Q: What does ML-HSE06 give for a (010)-oriented monoclinic MoAu2PtO6 surface in P2/c, #13 (from the bulk band edges)?
A: The ionization potential is 6.53 eV.

Q: What does ML-HSE06 give for a (110)-oriented orthorhombic Ni5SiO4 surface in Pnnm, #58 (from the bulk band edges)?
A: The ionization potential is 5.48 eV.

Q: What does ML-r²SCAN give for a (001)-oriented tetragonal Dy2Pb3O6 surface in I4/mmm, #139 (from the bulk band edges) (remark: 4f levels left out)?
A: The ionization potential is 4.70 eV.

Q: What does ML-r²SCAN give for a (010)-oriented monoclinic PaHoO4 surface in C2/c, #15 (from the bulk band edges) (remark: 4f levels left out)?
A: The ionization potential is 7.32 eV.

Q: What does ML-r2SCAN+rVV10 give for the (101) surface of Gd(VO3)(OH)2 in P21 (from the bulk band edges)?
A: The ionization potential is 7.28 eV.

Task: estimate the ML-HSE06 result for a (110)-oriented cubic RhNa3F6 surface in I-43d, #220 (from the bulk band edges).
Answer: ionization potential 7.42 eV

Task: estimate the ML-r²SCAN result for a (101)-oriented orthorhombic TiCdO2Se surface in Cmcm, #63 (from the bulk band edges).
Answer: ionization potential 5.75 eV

Q: What does ML-r2SCAN+rVV10 give for a (011)-oriented triclinic MnS6F2 surface in P-1, #2 (from the bulk band edges)?
A: The ionization potential is 5.54 eV.

Q: What does ML-r2SCAN+rVV10 give for the (100) surface of BaCaZnP2 in Cmc21 (from the bulk band edges)?
A: The ionization potential is 3.63 eV.

Q: What does ML-r2SCAN+rVV10 give for a (110)-oriented tetragonal NiMgO2 surface in I-42d, #122 (from the bulk band edges)?
A: The ionization potential is 5.18 eV.

Q: What does ML-HSE06 give for a (001)-oriented monoclinic Ni3Mg6Te9As2Se3 surface in C2, #5 (from the bulk band edges)?
A: The ionization potential is 5.78 eV.

Q: What does ML-r²SCAN give for a (011)-oriented monoclinic Te2S5 surface in P2/c, #13 (from the bulk band edges)?
A: The ionization potential is 5.54 eV.

Task: estimate the ML-HSE06 result for the (001) surface of Mg3Al2N4 in P21/c (from the bulk band edges).
Answer: ionization potential 5.03 eV

Task: estimate the ML-r2SCAN+rVV10 result for a (10-1)-oriented monoclinic TlSb2Te4Cl surface in C2/m, #12 (from the bulk band edges).
Answer: ionization potential 4.98 eV

Q: What does ML-r²SCAN give for a (0001)-oriented rhombohedral In5La9S21 surface in R3, #146 (from the bulk band edges)?
A: The ionization potential is 5.66 eV.

Q: What does ML-HSE06 give for the (001) surface of Bi2(WO4)3 in C2/c (from the bulk band edges)?
A: The ionization potential is 7.96 eV.

Q: What does ML-r²SCAN give for a (010)-oriented monoclinic Sc2S3 surface in C2/m, #12 (from the bulk band edges)?
A: The ionization potential is 5.63 eV.

Task: estimate the ML-HSE06 result for a (01-12)-oriented rhombohedral KUP2O8 surface in R-3, #148 (from the bulk band edges).
Answer: ionization potential 8.26 eV

Task: estimate the ML-HSE06 result for a (100)-oriented tetragonal ZrAs2Se6 surface in P42/m, #84 (from the bulk band edges).
Answer: ionization potential 5.93 eV

Q: What does ML-HSE06 give for a (001)-oriented monoclinic K3RbAs2O5 surface in Cm, #8 (from the bulk band edges)?
A: The ionization potential is 4.22 eV.

Task: estimate the ML-HSE06 result for the (112) surface of MgB2C2 in Pnnm (from the bulk band edges).
Answer: ionization potential 4.90 eV

Q: What does ML-r²SCAN give for the (0001) surface of Y2H4S in R-3m (from the bulk band edges)?
A: The ionization potential is 5.28 eV.

Task: estimate the ML-HSE06 result for the (111) surface of K2(N3)Br in P4/mbm (from the bulk band edges).
Answer: ionization potential 5.83 eV

Q: What does ML-HSE06 give for a (103)-oriented orthorhombic CdS surface in I212121, #24 (from the bulk band edges)?
A: The ionization potential is 6.64 eV.